Formula  Space group  Theory  DOS at the Fermi level [per eV per atom]
V3Ta3Ge2  R32  ML-DFT (r2SCAN)  1.14
ScHfCu2Al4  Amm2  ML-DFT (r2SCAN)  0.351
MnRhGa  P-6m2  ML-DFT (r2SCAN)  0.366
Ca12Sn5  I4/m  ML-DFT (r2SCAN)  0.215
MgSn3Pd3Au4  I-42m  ML-DFT (r2SCAN)  0.345
MgTiZn2Sn2  Cmmm  ML-DFT (r2SCAN)  0.379
TiV2Ni9  P4/mmm  ML-DFT (r2SCAN)  0.76
CaZrFe4Ge4  P4/mmm  ML-DFT (r2SCAN)  0.347
TaB2C  Pmma  ML-DFT (r2SCAN)  0.193
MgIn3GaFe3  P2/m  ML-DFT (r2SCAN)  0.364
PrZnFe4Si3Ir2C2  C2  ML-DFT (r2SCAN)  0.343
AlCrRuO6  P-31c  ML-r²SCAN+U  0.253